formula; space group; case; method; remark; result
cubic GaN (100) on cubic C (111); -; -; ML-r2SCAN+rVV10; this method failed a lab check; work of separation 5.10 J/m²
Ca2Cd5S3Se7Zn3; R-3; absolute temperature 300 K; ML-r2SCAN+rVV10; -; isotopically pure lattice thermal conductivity 1.76 W/(m K)